Output of a DFT surrogate for materials that may not exist (not first-principles results).

With ML-DFT-r2SCAN, we obtain for a single yttrium impurity atom in fcc platinum an E<sub>sol</sub> relative to the pure solute element of -3.85 eV.
Calculations on the (11-1) facet of Sm<sub>4</sub>Fe<sub>3</sub>B<sub>6</sub> (No. 12) with an ML model of the study of adsorption in HSE06 (starting from r2SCAN's structures) yield an adsorption energy E<sub>ads</sub> of H<sub>2</sub>O calculated with the HSE06 hybrid functional of -0.94 eV.